Estimates for ideal, clean interfaces

Compound	Theory	Remark	Work of separation W<sub>sep</sub> [J m-2]
Nb<sub>2</sub>Se<sub>3</sub>(10-1) on tungsten carbide (11-20)	surrogate r2SCAN+rVV10	-	1.75
platinum(100) on lead sesquioxide (10-2)	surrogate r2SCAN+rVV10	this method failed a lab check: work of separation	1.69
silver(111) on Ag<sub>3</sub>Sn(021)	surrogate r2SCAN+rVV10	-	1.99
titanium disilicide (010) (Cmcm) on hafnium(10-10)	surrogate r2SCAN+rVV10	-	4.41
titanium monosilicide (110) covered by CuPd(110)	surrogate r2SCAN+rVV10	this method has passed no lab check, and failed one on pairs that react	3.38
P63mc KSnAs(10-10) on P-3m1 BaMg2Bi2(0001)	surrogate r2SCAN+rVV10	-	0.63
lanthanum yttrium oxide (001) on cubic cadmium selenide (110)	surrogate r2SCAN+rVV10	-	1.14
CuAu(001) on dihafnium silicide (211)	surrogate r2SCAN+rVV10	-	3.79